NaSr₂BiS (space group P4/mmm, #123) / ML-r2SCAN+rVV10 shifted to the HSE06 gap / onset of direct absorption at 10 per μm: 1.91 eV
Fdd2 Y3Ge5(011) on R-3m RbLaO2(0001), fit 2 / ML-r2SCAN+rVV10 with HSE06 band edges (remark: this method failed a lab check) / hole barrier: 0.82 eV
V₂Fe₃Cu₄Ni₂₇ (space group P4̄3m, #215) / ML-r2SCAN / states at Fermi level: 0.78 per eV per atom
Pm-3m CsPbF3(110) on I4/mmm Ba2PbO4(001) / ML-r2SCAN+rVV10 / interface dipole: 1.25 eV
Ho₂ReC₂ (space group Pnma, #62) / ML-r2SCAN / zero point energy: 54.5 meV/atom
GaSiS₃ (space group P3̄1m, #162), at 300 kelvin / ML-r2SCAN+rVV10 / median speed (heat carriers): 3.49 km/s
HfTa5W4 (space group P4/mmm) / ML-r2SCAN / permittivity at 633 nm (ε1): -2.0
HgBeS₂ (space group Pna2₁, #33) / ML-r2SCAN / gap slope with pressure: 37 meV/GPa
Pt₃Sn(111)–rock salt-structured TiC(001) interface / ML-r2SCAN+rVV10 (remark: this method failed a lab check) / work of adhesion (at most twice the metal's surface energy): 2.44 J/m²
Ta₃TiV₂Os₂ (space group P3̄m1, #164) / ML-r2SCAN / interband ε2 (1 eV): 42.3
Mg4GeS6 (space group Cc) / ML-r2SCAN / Debye temperature: 339 K
K₃Be₂Tl₂CdF₁₅ (space group P3̄1c, #163) / ML-r2SCAN / hole mass (in the ab plane): 16.1 m_e
Sr₆Ca₃Hf₆RhO₂₄ (space group Pm, #6) / ML-r2SCAN / universal anisotropy index: 0.061
Al₂Fe₄Te₂Pb₂O₁₅ (space group P2₁, #4) / ML-r2SCAN / distance to the next valence band: 0.005 eV
Sc₂CYN₄ (space group P2/m, #10) / ML-r2SCAN / highest plasma frequency: 3.87 eV
Ba2Pt6SnV (space group C2/m) / ML-r2SCAN / unscreened plasma energy of free electrons: 2.53 eV